Calculated results with some random noise added

baddeleyite-type hafnium oxide, complex of La at the Hf position and In at the Hf position by approximate HSE06 hybrid DFT (remark: the host may rearrange around In_Hf–La_Hf(0)) → binding energy (neutral pair from neutral constituents, isolated defects minus complex) 1.76 eV